Surrogate-model predictions

- monoclinic ZrO2 (P21/c), Ge_Zr substitution next to tellurium replacing an oxygen atom: surrogate HSE06 (remark: shallow levels aren't counted) thermodynamic +6/+4 level above the valence band 0.54 eV
- zinc-blende GaAs, nearest-neighbour pair of Te occupying one As site and the Li_Ga substitutional defect: ML-predicted HSE06 (remark: shallow levels aren't counted) ε(0/-1) referenced to the valence band edge 0.07 eV
- tetragonal SrTiO3 (I4/mcm), Al on the Sr sublattice as a nearest neighbour of the N-on-O substitution: surrogate HSE06 (remark: shallow levels aren't counted) transition level above valence band (+8/+6) 0.57 eV
- β-Si3N4 (P63/m), O on N's site next to interstitial vanadium (V, which isn't a vacancy): ML-HSE06 (remark: shallow levels aren't counted) (-/2-) CTL above the VBM 4.54 eV
- 3C-SiC, Be substituting for Si directly beside the Y_C substitutional defect: ML-HSE06 (remark: shallow levels aren't counted) 0/-1 level relative to the VBM 1.62 eV
- wurtzite GaN (P63mc), nearest-neighbour pair of the F_N substitutional defect and As occupying one Ga site: ML-predicted HSE06 (remark: shallow levels aren't counted) thermodynamic charge transition level (+2/0) from the valence band 2.54 eV
- cubic yttria, interstitial vanadium neighboring a nitrogen substitutional on oxygen: surrogate HSE (remark: shallow levels aren't counted) transition level above valence band (+5/+3) 0.87 eV
- HfZrO4 (Pc), empty Hf lattice site as a nearest neighbour of one K atom in place of a host Zr atom, an ordered alloy: ML-HSE06 (remark: shallow levels aren't counted) transition level above valence band (0/-1) 1.19 eV
- cuprite (Cu2O), calcium on the copper site next to tin in place of one copper atom: ML-estimated HSE06 (remark: shallow levels aren't counted) ε(+2/+1) above the valence band maximum 1.05 eV
- HfO2 (Pca21), Na-on-Hf substitution adjacent to Ni substituting for Hf: ML-HSE06 (remark: shallow levels aren't counted) ε(-2/-3) − E_V 1.91 eV
- cubic BN, Ca on B's site next to W on B's site: surrogate HSE06 (remark: shallow levels aren't counted) +1/0 level relative to the VBM 3.19 eV
- alpha-BeO, boron substituting for beryllium paired with a titanium atom occupying a beryllium site: ML-HSE06 (remark: shallow levels aren't counted) +2/+1 charge-state transition energy above the VBM 4.58 eV
- α-quartz SiO2, Sn_Si substitutional defect immediately neighbouring the Cd_Si substitutional defect: ML-estimated HSE06 (remark: shallow levels aren't counted) -1/-2 level relative to the VBM 3.06 eV
- diamond, interstitial F next to interstitial O: ML-predicted HSE06 (remark: shallow levels aren't counted) thermodynamic -1/-3 level above the valence band 5.11 eV
- alpha-quartz GeO2 (P3121), La-on-Ge substitution paired with an interstitial Cu atom at nearest-neighbour distance: ML-estimated HSE06 (remark: shallow levels aren't counted) thermodynamic charge transition level (+2/+1) from the valence band 0.71 eV
- hafnon, HfSiO4, K occupying one Hf site next to Be at a site normally held by Si: surrogate HSE06 (remark: shallow levels aren't counted) transition level above valence band (+1/0) 0.87 eV